Cu₂GaSi (Amm2) by ML-r2SCAN → C33 181 GPa
MgMn₂V₂S₈ (Amm2) by ML-r2SCAN+U → C33 72 GPa
Y₃In₃HfSe₈ (R3̄m) by ML-r2SCAN+rVV10 → C33 56 GPa
CaRh₂Zn₃ (P6/mmm) by ML-r2SCAN → C33 212 GPa
Ba₂Mg₂Ag (C2/c) by ML-r2SCAN → C33 33 GPa
TmMnSn (Pnma) by ML-r2SCAN → C33 134 GPa
Ca₃Pt₂Zn₄ (C2/m) by ML-r2SCAN → C33 89 GPa
Sr₆As₂O₁₁ (P1) by ML-r2SCAN → C33 157 GPa